calcium lanthanum magnesium germanide CaLaMgGe3 (Pnma, no. 62)
functional: ML-r2SCAN
plasma energy ħω_p (r2SCAN): 2.3 eV

orthorhombic BaTiO3(100) deposited on Si2CN4(100)
functional: ML-r2SCAN+rVV10 with HSE06 band edges
VBO (film relative to the substrate): -1.0 eV